Values estimated by a neural network for real and hypothetical materials (not simulated directly)

When monoclinic P₃Re₄O₁₀Br₅ (space group C2/m) is calculated with ML-r²SCAN+rVV10 shifted to the HSE06 gap, the Abbe number is 11.3.
When monoclinic BaY₂Si₂O₈ (space group C2/c) is calculated with ML-r²SCAN shifted to the HSE06 gap, the Abbe number is 58.3.
When rhombohedral CaMg₂(AsO₄)₂ (space group R-3) is calculated with ML-r²SCAN+U shifted to the HSE06 gap, the Abbe number is 56.3.
When C8H10KClO6S (space group P-1) is calculated with ML-r²SCAN+rVV10 shifted to the HSE06 gap, the Abbe number is 28.3.
We ran ML-r²SCAN+rVV10 shifted to the HSE06 gap on orthorhombic Cs₃Cd(PO₃)I₄ (space group Pnma) and found that its Abbe number is 26.8.
When monoclinic Zn₃SbBr₃ (space group Pm) is calculated with ML-r²SCAN+rVV10 shifted to the HSE06 gap, the Abbe number is 10.8.
When monoclinic Sr₄Lu₂TaNbO₁₂ (space group C2) is calculated with ML-r²SCAN shifted to the HSE06 gap, the Abbe number is 33.3.
When triclinic Mg₇(HPO₄)₄(PO₄)₂ (space group P-1) is calculated with ML-r²SCAN+U shifted to the HSE06 gap, the Abbe number is 92.
We ran ML-r²SCAN+rVV10 shifted to the HSE06 gap on triclinic C₁₄H₁₈BrNO₃ (space group P-1) and found that its Abbe number is 24.9.
When orthorhombic ClH₄V(HPO₃)₂ (space group Cmc2₁) is calculated with ML-r²SCAN+U+rVV10 shifted to the HSE06 gap, the Abbe number is 43.7.
We ran ML-r²SCAN+rVV10 shifted to the HSE06 gap on monoclinic NaLuP₂S₆ (space group C2) and found that its Abbe number is 18.0.
We ran ML-r²SCAN shifted to the HSE06 gap on orthorhombic NaAl(OH)₄ (space group P2₁2₁2₁) and found that its Abbe number is 77.